Estimates for ideal, clean interfaces

crystal & method & remark & result \\
\hline
defect chalcopyrite zinc indium telluride (100) with an orthorhombic LaRh (010) overlayer & ML-predicted r2SCAN+rVV10 & this method failed a lab check: work of separation & work of interfacial separation 1.3 J m-2 \\
I4/mmm MoSi2(101) on Im-3m Ta(100) & ML-predicted r2SCAN+rVV10 & - & work of interfacial separation 5 J m-2 \\
NiAs-type rhodium monotelluride (10-10) with a tetragonal V3B2 (100) overlayer & ML-predicted r2SCAN+rVV10 & - & work of interfacial separation 3.3 J m-2 \\
MgCu2-type NdPt2 (100) with a face-centered cubic palladium (100) overlayer & ML-predicted r2SCAN+rVV10 & - & work of interfacial separation 3.8 J m-2 \\
I4/mmm Gd2BiO2(101) on I-42d CuInTe2(110) & ML-predicted r2SCAN+rVV10 & this method failed a lab check: work of separation & work of interfacial separation 0.8 J m-2 \\
I41md NbP(001) on F-43m SiGe(110) & ML-predicted r2SCAN+rVV10 & this method failed a lab check: work of separation & work of interfacial separation 3.8 J m-2 \\
I41md NbAs(001) on Pm-3m CoGa(111) & ML-predicted r2SCAN+rVV10 & - & work of interfacial separation 5.1 J m-2 \\
trigonal CaCd2Sb2 (10-11) with a tetragonal InGaSb2 (001) [zincblende (100)] overlayer & ML-predicted r2SCAN+rVV10 & - & work of interfacial separation 0.6 J m-2 \\
Y(0001) on CeO2(111) (fluorite structure) & ML-predicted r2SCAN+rVV10 & this method failed a lab check: a work of adhesion's change between two substrates & work of separation (WoS) 3.1 J m-2 \\
cubic strontium chloride (110) with a cubic TmAu (110) overlayer & ML-predicted r2SCAN+rVV10 & this method failed a lab check: work of separation & work of interfacial separation 1 J m-2 \\
α-V3S (110) with a cubic HfRu (110) overlayer & ML-predicted r2SCAN+rVV10 & - & work of interfacial separation 3.5 J m-2 \\
cubic sodium bromide (100) with an orthorhombic thorium diselenide (101) overlayer & ML-predicted r2SCAN+rVV10 & - & work of interfacial separation 0.2 J m-2 \\
trigonal lanthanum oxyselenide (01-11) with a body-centered cubic molybdenum (110) overlayer & ML-predicted r2SCAN+rVV10 & this method failed a lab check: work of separation & work of interfacial separation 1.5 J m-2 \\
R-3m Sb(0001) on P-6m2 WN(0001) & ML-predicted r2SCAN+rVV10 & - & work of interfacial separation 1.9 J m-2 \\
tetragonal strontium peroxide (001) with a trigonal GST (0001) overlayer & ML-predicted r2SCAN+rVV10 & - & work of interfacial separation 0.3 J m-2 \\
hexagonal molybdenum monocarbide (10-10) with a hexagonal tantalum disilicide (10-11) overlayer & ML-predicted r2SCAN+rVV10 & - & work of interfacial separation 4.4 J m-2 \\